Estimated by a model fitted to DFT

Ca (001) deposited on baddeleyite-structured ZrO2 (111) | estimated r2SCAN+rVV10 (remark: this method failed a lab check: a work of adhesion's change between two substrates) | work of separation 1.13 J/m²
orthorhombic GdAlO3 (100) grown on monoclinic HfSe3 (001) | estimated r2SCAN+rVV10 | work of separation 0.72 J/m²
Rh(001) on HfN(001) (rock salt structure) | estimated r2SCAN+rVV10 (remark: this method has passed no lab check, and failed one on pairs that react) | work of separation 4.42 J/m²
rhombohedral La4Ti3O12 (0001) grown on β-Zr2N2S (0001) | estimated r2SCAN+rVV10 | work of separation 1.01 J/m²